# A fitted model's guesses for materials that may not exist (not calculations)

Calculations on C20H16F2Ge (Cc, no. 9) with ML-HSE06 yield a high-frequency dielectric constant ε_∞ of 2.81.
Calculations on Sc3TaCo3TePb (P-6m2, no. 187) with ML-r²SCAN yield a heat of formation of -0.40 eV per atom.
With ML-r2SCAN and r2SCAN+rVV10, we obtain for PtGe3S8 (R-3m, no. 166) an ε_s of 12.7.
With ML-r²SCAN, we obtain for the (010) surface of AcB (Cmcm) a workfunction of 2.86 eV.
With ML-r2SCAN+rVV10, we obtain for Rb5TaS4F2 (Cm) an average electron effective mass of 1.78 m0.
With ML-PBEsol, we obtain for a (0001)-oriented surface of Y3O4F (R-3m, no. 166) an ionization potential (IP) of 6.40 eV.
Calculations on the Ba0.5Pb0.5Hf0.5Ti0.5O3–PbSnO3 heterointerface, strained to BaSnO3 (001) with an ML model of a dielectric-dependent hybrid + spin-orbit coupling (remark: this method failed a lab check) yield a valence band offset E_v(Ba0.5Pb0.5Hf0.5Ti0.5O3) − E_v(PbSnO3) of 0.04 eV.
Calculations on β-Al0.5Ga1.5O3/β-Al0.75In0.5Ga0.75O3 on β-Al0.5In0.25Ga1.25O3(010) with an ML model of a dielectric-dependent hybrid + spin-orbit coupling (remark: this method failed a lab check) yield a conduction band offset E_c(β-Al0.75In0.5Ga0.75O3) − E_c(β-Al0.5Ga1.5O3) of -0.48 eV.
With ML-r2SCAN with HSE06's shift, we obtain for amorphous 64Ta2O5–36B2O3 (mol%) (remark: a learned potential made the glass; this method failed a lab check) an estimated Tauc band gap of 4.83 eV.
Calculations on a (11-23)-oriented surface of MoRhIr6 (P-6m2, no. 187) with ML-r²SCAN yield a workfunction of 5.21 eV.
Calculations on CaCu(CO3)2 (I-4, no. 82) with ML-r²SCAN yield an elastic shear modulus of 30.9 GPa.
Calculations on SmCrTeO6 (P-31c, no. 163) with ML-HSE06 (remark: 4f levels left out) yield an estimated E_gap of 4.50 eV.
With ML-r²SCAN, we obtain for the IrMo–amorphous HfSiO4 interface, with 2 interfacial O atoms per nm² (remark: a learned potential made the glass; this method failed a lab check) an effective work function (EWF) of 4.77 eV.
Calculations on a (001)-oriented surface of Sr5O2(SbO3)(SbO4) (P21, no. 4) with ML-r²SCAN yield an ionization potential (IP) of 3.58 eV.
With ML-r²SCAN, we obtain for WMoCr2 (P4/mmm, no. 123) a ħω_p of 5.80 eV.
With ML-r²SCAN, we obtain for Re4CrSi3 (I4/mcm, no. 140) a bulk modulus B_0 of 275 GPa.
Calculations on a (010)-oriented surface of PtGa2GeS4 (P1, no. 1) (from the bulk band edges) with ML-r2SCAN+rVV10 yield an ionization potential (IP) of 5.76 eV.
Calculations on a neutral N vacancy (V_N) in Pr2N (R-3m, no. 166) (in the nitrogen-rich limit) with ML-r2SCAN+rVV10 yield an energy of formation of 3.84 eV.
Calculations on Ti-site Sb (Sb_Ti) in K2TiO3 (potassium metatitanate) (Cmcm, no. 63) with ML-r2SCAN with HSE06 band edges (remark: further charges may be stable) yield a donor level (0/+1) above E_v of 3.23 eV.
Calculations on CsTaBr6 (C2/c) with ML-HSE06 yield an estimated E_gap of 2.93 eV.
With ML-r2SCAN+rVV10 with HSE06 band edges, we obtain for a rhombohedral BaTiO3(11-20)/Rb2PbCl6(110) heterostructure a valence band offset E_v(BaTiO3) − E_v(Rb2PbCl6) of 1.26 eV.
With ML-HSE06 on a learned potential's paths, we obtain for F migration by the interstitial mechanism in Bi8TiF6 (C2/m) (charge: -1, path: the easiest) an activation barrier for hopping of 0.47 eV.
With ML-r2SCAN+rVV10 with HSE06 band edges, we obtain for P63/mmc Mo2GaC(0001) on Pnnm InS(010) (remark: this method failed a lab check) an n-type barrier height of 0.72 eV.
With ML-r²SCAN, we obtain for La3Ni3Te4 (I-43d, no. 220) a ħω_p of 1.46 eV.